Output of a DFT surrogate for materials that may not exist

KLiMgTe2 [P2/m], (11-3) surface by ML-DFT-r2SCAN → ionisation energy 4.83 eV
Ba2VO4 [I4/mmm], barium vacancy diffusion, ion charge: 2, path: the easiest by ML-r2SCAN+U on a learned potential's paths → migration barrier Em 1.96 eV
(B2S3H12)(BF4) [P1], (11-1) surface by ML-r2SCAN+rVV10 → surface energy σ 0.14 J/m^2
Y5Hf2ZnIn4Pt2 [P4/mmm] by ML-DFT-r2SCAN → plasma frequency ωp 2.87 eV
amorphous Zn-Al-Ti-Mg-O (cation ratio Zn:Al:Ti:Mg = 63:20:10:7) by ML-DFT-r2SCAN (remark: a learned potential made the glass) → static dielectric constant ε0 12.6
TaZnGa2 [I-4m2], tantalum vacancy diffusion, path: the easiest by ML-r2SCAN on a learned potential's paths → migration barrier Em 3.05 eV
Ca2Ni3IrSc4 [P-4m2] by ML-DFT-r2SCAN → predicted band-gap energy 0.00 eV
K4HgP2 [R-3m] by ML-r2SCAN+rVV10 (remark: without LO-TO splitting) → top zone-centre optical mode 338 cm⁻¹
zirconium(0001) in contact with brookite-type titanium dioxide (110) by ML-r2SCAN+rVV10 with HSE06 band edges → Ec − EF at the interface 0.26 eV
rhombohedral indium borate (10-14)/rhombohedral AgScO2(0001) heterostructure by ML-r2SCAN+rVV10 with HSE06 band edges → valence band offset of the film with respect to the substrate -2.95 eV
4H-SiC covered by amorphous Mg0.8Si0.2O1.2 by ML-r2SCAN with hybrid band edges (remark: a learned potential made the glass; this method failed a lab check) → conduction band offset of the insulator with respect to the semiconductor 0.67 eV
zinc selenide/In0.1875Al0.8125As0.3125P0.6875 interface, strained to GaAs (001) by ML-HSE06 + SOC (remark: this method failed a lab check) → conduction band offset of the second layer with respect to the first layer -0.03 eV
SrPdSi [P2_13], neutral v_Si, Si-rich by ML-DFT-r2SCAN → defect formation energy 2.65 eV
CaCoGe [P4/nmm] by ML-DFT-r2SCAN → room-temperature resistivity 27.8 micro-ohm cm
NaPO3 [P-1], H_i, Δμ at the growth limit of lowest defect ΔHf by ML-r2SCAN with HSE06 band edges (remark: further charges may be stable) → formation energy ΔEf with the Fermi level at the center of the bandgap 1.57 eV
lanthanum indate/barium zirconate interface, strained to LaScO3 (001) by an ML model of a dielectric-dependent hybrid + SOC (remark: this method failed a lab check) → conduction band offset of the second layer with respect to the first layer -0.20 eV
BaB2O4 [P2_1/c] by ML-DFT-r2SCAN → static relative permittivity 9.6
K3Sc3US8 [I4/m] by ML-r2SCAN+rVV10 → bulk elastic modulus 47.0 GPa
C6H4N10S2Zn [C2/c], N_i by ML-DFT-HSE06 (remark: further charges may be stable) → acceptor ionization energy (0/-) 2.29 eV
zinc oxide (0001)–Zr2Ag interface by ML-DFT-r2SCAN → specific interfacial energy -4.77 J/m^2
amorphous Al-Si-Lu-O (cation ratio Al:Si:Lu = 47:30:23) by ML-DFT-r2SCAN (remark: a learned potential made the glass) → static dielectric constant ε0 8.2
C4O2F12 [P2_1/c], (011) surface by ML-r2SCAN+rVV10 → surface energy σ 0.11 J/m^2
Bi2B8O15 [P-1] by ML-DFT-HSE06 → predicted band-gap energy 5.68 eV
amorphous Fe84Al16 oxide by ML-r2SCAN with HSE06's shift (remark: a learned potential made the glass; this method failed a lab check) → predicted band gap energy by the Tauc method 3.85 eV